Properties predicted by machine learning for possibly hypothetical materials (not calculations):

Crystal; Symmetry; Method; Direct absorption at 589 nm [per μm]
AcAsO₄; #12; ML-r²SCAN+U shifted to the HSE06 gap; 0.0
Al₂K₃P₃; #11; ML-r²SCAN+rVV10 shifted to the HSE06 gap; 0.0
Ag₂CeLaO₂Se₂; #99; ML-r²SCAN shifted to the HSE06 gap; 0.1
ordered CaHf₀.₅Zr₀.₅S₃; #225; ML-r²SCAN+rVV10 shifted to the HSE06 gap; 1.9
KInGeSe3; C2/m; ML-r²SCAN+rVV10 shifted to the HSE06 gap; 2.7
F₄INaO₃Te; #2; ML-r²SCAN shifted to the HSE06 gap; 0.0
La₂O₁₂Os₃PdSe; #14; ML-r²SCAN shifted to the HSE06 gap; 15.4
Ca₂MgO₇Pd₂; #186; ML-r²SCAN shifted to the HSE06 gap; 0.0
Cs18Ac2Ag3Se2I17; Cmcm; ML-r²SCAN+rVV10 shifted to the HSE06 gap; 0.0
Ga₂O₆SrTi; #146; ML-r²SCAN shifted to the HSE06 gap+SOC; 0.0
CdI₆K₂Sn; #146; ML-r²SCAN+rVV10 shifted to the HSE06 gap; 0.0
Ba₃Ca₃F₆SSe; #148; ML-r²SCAN shifted to the HSE06 gap; 3.5